Values estimated by a neural network for real and hypothetical materials (not simulated directly).

Rh3SbTe (Cmcm) by ML-r²SCAN → plasma frequency 3.41 eV
ZnCo5Mn4 (Pmmm) by ML-r2SCAN, quasi-harmonic to first order → mean linear thermal expansion at 300 K by r2SCAN 11.9 10⁻⁶/K